A fitted model's guesses for known or invented materials (not calculations).

Crystal  Space group  Case  Method  Remark  Acceptor ionization energy (0/1−) [eV]
ZnMn3Te4  P-43m  Mn vacancy  ML-r2SCAN with HSE06 band edges  further charges may be stable  0.63
PtO2  Pnnm  samarium-for-platinum substitution  ML-r2SCAN with HSE06 band edges  further charges may be stable; 4f levels left out  0.11
K4CrIr3S8  P21212  nitrogen-for-sulfur substitution  ML-HSE06 hybrid DFT  further charges may be stable  1.04
Li4Al4Se7S  I-42d  nitrogen-for-selenium substitution  ML-HSE06 hybrid DFT  further charges may be stable  0.87
Zn2AlO2N  Cmc21  germanium-for-nitrogen substitution  ML-r2SCAN with HSE06 band edges  further charges may be stable  2.70
BaAgP  Cmcm  barium-site vacancy  ML-HSE06 hybrid DFT  further charges may be stable  0.00
RhSnS  P21/c  N on S's site  ML-HSE06 hybrid DFT  further charges may be stable  0.13
InGe3N5  Im-3m  antisite indium on the nitrogen sublattice  ML-r2SCAN with HSE06 band edges  further charges may be stable  2.13
TlAlGeTe3  P21/m  magnesium-for-aluminum substitution  ML-HSE06 hybrid DFT  further charges may be stable  0.00
NaGd2GaGe3O11  P63mc  oxygen self-interstitial  ML-HSE06 hybrid DFT  further charges may be stable  2.74
Sc3Se2O5F5  P1  fluorine-site vacancy  ML-HSE06 hybrid DFT  further charges may be stable  4.53
KCdSbBr6  P312  K vacancy  ML-DD-RSH-CAM  further charges may be stable  1.08
CdBe4Te4S  Imm2  Li on Cd's site  ML-HSE06 hybrid DFT  further charges may be stable  0.08
AgAlSe2  R-3m  antisite silver on the selenium sublattice  ML-HSE06 hybrid DFT  further charges may be stable  1.48
SiC  R3m  sulfur-for-silicon substitution  ML-DD-RSH-CAM  further charges may be stable  3.20
Cu2ScAlTe4  I-4  zinc-for-scandium substitution  ML-r2SCAN+rVV10 with HSE06 band edges  further charges may be stable  0.13
AtVO3·H2O  Pnma  hydrogen-site vacancy  ML-r2SCAN+rVV10 with HSE06 band edges  further charges may be stable  1.30
high-temperature monoclinic BiPO4  -  nitrogen-for-oxygen substitution  ML-HSE06 hybrid DFT  further charges may be stable  1.68
La2O3  Ia-3  N on O's site  ML-HSE06 hybrid DFT  further charges may be stable  2.23
Ca4SiGeTe4S4  Pnma  antisite silicon on the sulfur sublattice  ML-HSE06 hybrid DFT  further charges may be stable  1.20
Sb4Te2O7S3  I41/amd  Mg on Sb's site  ML-HSE06 hybrid DFT  further charges may be stable  0.31
AlGeS  R-3m  antisite aluminum on the germanium sublattice  ML-r2SCAN+rVV10 with HSE06 band edges  further charges may be stable  0.19
BN  P63/mmc  Be on B's site  ML-r2SCAN meta-GGA  further charges may be stable  0.94
PbGa3O6  R-3  thallium-for-lead substitution  ML-r2SCAN with HSE06 band edges  further charges may be stable  1.10